Formula & Symmetry & Case & Method & Remark & Result \\
\hline
CH6N2OS & P21/c & (10-2) surface & ML-r2SCAN+rVV10 & - & ionisation energy 5.50 eV \\
La3MnTc2Se10 & P1 & Re on Tc's site, in the growth that favours it most & ML-r2SCAN+rVV10 with HSE06 band edges & further charges may be stable & formation energy for EF in the middle of the band gap 0.24 eV \\
film of YPd3 on AlAs(001) & - & - & ML-r2SCAN meta-GGA & - & specific interface energy γi 0.35 J m-2 \\
Tl3VO4 & #62 & - & ML-r2SCAN meta-GGA & - & ε∞ 5.09 \\